Surrogate-model predictions

When cubic HfO₂ (111) grown on tetragonal AuI (001) is calculated with ML-estimated r2SCAN+rVV10, the work of separation is 0.3 J/m². We ran ML-estimated r2SCAN+rVV10 on L12-ordered CuAu₃ (111) grown on trigonal Sc₂C (0001) and found that its work of separation is 3.5 J/m². When hexagonal Ti₃Se₄ (11-20) grown on emplectite BiCuS₂ (001) is calculated with ML-estimated r2SCAN+rVV10 (remark: this method failed a lab check: work of separation), the work of separation is 0.3 J/m². We ran ML-estimated r2SCAN+rVV10 on anticotunnite Cs₂S (001) grown on cubic AgCl (100) and found that its work of separation is 0.7 J/m².